A fitted model's guesses.

Calculations on Ra4Lu6O13 (radium lutetium oxide) [Iba2, No. 45] with ML-DFT-r2SCAN yield a high-frequency dielectric constant of 3.96. With ML-r²SCANh, we obtain for CaLa3AgTe2P4 [C2, No. 5] a static relative permittivity of 19.5. With ML-r²SCAN+rVV10, we obtain for Pb-Si-Al-Y-O glass (cation ratio Pb:Si:Al:Y = 47:41:6:6) (remark: a learned potential made the glass) a formation energy relative to the pure elements of -2.43 eV atom⁻¹. Calculations on Mn6AlO8 (manganese aluminum oxide) [Immm, No. 71] with ML-r²SCAN+U+rVV10 yield a predicted bandgap energy of 1.32 eV. Calculations on a tantalum-on-hafnium substitution in HfZrO4 (hafnium zirconium oxide) [P-1, No. 2] with ML-r²SCAN with HSE06 band edges (remark: further charges may be stable) yield an ε(+1/0) − Ev of 4.44 eV. Calculations on ZnP2 (zinc phosphide) [Cmce, No. 64] with ML-DFT-r2SCAN (remark: without LO-TO splitting) yield a highest optical phonon frequency at Γ of 479 cm^-1. With ML-r²SCAN+rVV10, we obtain for La25Ge8TeSe16 [Immm, No. 71] a formation energy per atom of -1.90 eV atom⁻¹. With ML-r²SCAN+rVV10, we obtain for Zr-La-Ta-Hf-O glass (cation ratio Zr:La:Ta:Hf = 57:17:15:11) (remark: a learned potential made the glass) a density of 6.52 g/cc. Calculations on Ca-Lu-O glass (cation ratio Ca:Lu = 81:19) with ML-r²SCAN+rVV10 (remark: a learned potential made the glass) yield a density of 4.12 g/cc. With ML-r²SCAN+rVV10 with HSE06 band edges, we obtain for O on S's site in RbDyS2 [R-3m] (in the growth that favours it most) (remark: further charges may be stable) a defect formation enthalpy with the Fermi energy at midgap of 0.95 eV. With ML-DFT-r2SCAN, we obtain for a neutral niobium vacancy defect in Nb2CP MAX phase (in the niobium-rich limit) an E_f of 3.56 eV. With ML-HSE06 + spin-orbit coupling, we obtain for an AlAsSb (75% Sb)/InGaAs (25% In) heterostructure, pseudomorphic on Ge(110) (remark: this method failed a lab check) a CBO (second layer relative to the first layer) of 0.02 eV.